rhombohedral InSCl(11-20) surface (R3m, No. 160)
functional: ML-r²SCAN+rVV10
surface energy: 0.52 J/m²

Mg2CdSe2S (Cmc21), (100) surface
functional: ML-r2SCAN meta-GGA
surface energy: 0.44 J/m²